- interface of PbSn0.25Hf0.75O3 with SrTi0.75Zr0.25O3 on NaNbO3(001): an ML model of a dielectric-dependent hybrid + SOC (remark: this method failed a lab check) valence band offset (first layer relative to the second layer) 0.88 eV